# Predictions of a model fitted to DFT (not calculations)

formula; symmetry; system; theory; remark; formation energy with Fermi level in mid gap [eV]
As2CaCdK2; No. 115; Cd vacancy (V_{Cd}), at the defect's most favorable μ limit; ML-r²SCAN+rVV10 with HSE06 band edges; further charges may be stable; 1.60